Output of a DFT surrogate for real and hypothetical materials

ML-r²SCAN predicts that strontium silver lithium oxide (Sr2AgLiO4) (P4/mmm) has a speed of longitudinal sound waves of 5.35 km/s.
ML-r²SCAN predicts that SrPd4Pb2 intermetallic (P42/mnm) has a speed of longitudinal sound waves of 3.50 km/s.
ML-r²SCAN gives Cd2SnGeN4 (Pmmn) a speed of longitudinal sound waves of 5.78 km/s.
ML-r²SCAN predicts that Sc3Pt2Al intermetallic (P4/mmm) has a speed of longitudinal sound waves of 4.65 km/s.
ML-r²SCAN gives sodium aluminum vanadium oxide (NaAlV2O7) (C2) a speed of longitudinal sound waves of 7.10 km/s.
ML-r2SCAN+U predicts that MnSb2SiO6 (P-1) has a speed of longitudinal sound waves of 3.59 km/s.
ML-r²SCAN gives Zn2OCl2 (I41/amd) a speed of longitudinal sound waves of 4.27 km/s.
ML-r²SCAN predicts that Sc3Pt4Rh7Au intermetallic (Cmc21) has a speed of longitudinal sound waves of 5.05 km/s.
ML-r²SCAN gives CaCoRhGa2 intermetallic (I-4m2) a speed of longitudinal sound waves of 4.67 km/s.
ML-r²SCAN predicts that La4CoAu3 intermetallic (Pm) has a speed of longitudinal sound waves of 3.00 km/s.
ML-r2SCAN+rVV10 predicts that magnesium tin sulfide (MgSn2S4) (C2/m) has a speed of longitudinal sound waves of 4.34 km/s.
ML-r²SCAN gives barium calcium aluminum silicide (BaCa2Al6Si6) (I41md) a speed of longitudinal sound waves of 6.24 km/s.
ML-r²SCAN gives spinel mercury chromium selenide a speed of longitudinal sound waves of 4.09 km/s.
ML-r²SCAN predicts that U2Pt2In intermetallic (P4/mbm) has a speed of longitudinal sound waves of 3.35 km/s.
ML-r2SCAN+rVV10 gives C8H6ICl3O (P-1) a speed of longitudinal sound waves of 2.81 km/s.
ML-r²SCAN gives Ti3Au2Ga (P4/mmm) a speed of longitudinal sound waves of 4.75 km/s.
ML-r2SCAN+U predicts that Mo2O4(PO4) (P212121) has a speed of longitudinal sound waves of 6.15 km/s.
ML-r2SCAN+U gives manganese tantalum oxide (MnTa4O12) (P1) a speed of longitudinal sound waves of 5.39 km/s.
ML-r2SCAN+U predicts that sodium thallium oxide (NaTlO2) (C2/m) has a speed of longitudinal sound waves of 4.16 km/s.
ML-r²SCAN gives strontium palladium zinc silicide (SrPdZnSi2) (I-4m2) a speed of longitudinal sound waves of 5.36 km/s.
ML-r2SCAN+rVV10 gives K2Li3GaSi7As8 (Cmc21) a speed of longitudinal sound waves of 4.37 km/s.
ML-r2SCAN+U predicts that rubidium cobalt fluoride (Rb2CoF6) (R3c) has a speed of longitudinal sound waves of 3.28 km/s.
ML-r²SCAN gives Na2Cu3H2W3O14 (P-1) a speed of longitudinal sound waves of 4.17 km/s.
ML-r²SCAN predicts that CaSc3Al7 intermetallic (R-3c) has a speed of longitudinal sound waves of 7.40 km/s.
ML-r²SCAN gives SrYRh2 intermetallic (P4/mmm) a speed of longitudinal sound waves of 4.10 km/s.
ML-r²SCAN predicts that Ba2AlTlP4Ir2 (P-42m) has a speed of longitudinal sound waves of 4.09 km/s.
ML-r²SCAN predicts that AgCaPO4 (Cmcm) has a speed of longitudinal sound waves of 5.84 km/s.
ML-r²SCAN predicts that SrAu2MgIn (I-4m2) has a speed of longitudinal sound waves of 3.19 km/s.
ML-r²SCAN predicts that SiMnRhLi (P4/mmm) has a speed of longitudinal sound waves of 6.12 km/s.
ML-r²SCAN predicts that Sc3Ni2Zr intermetallic (P4/mmm) has a speed of longitudinal sound waves of 5.39 km/s.
ML-r2SCAN+rVV10 gives barium gold aluminum nitride (Ba2AuAlN) (P21/m) a speed of longitudinal sound waves of 2.97 km/s.
ML-r²SCAN gives ScNiSn (P-62m) a speed of longitudinal sound waves of 5.33 km/s.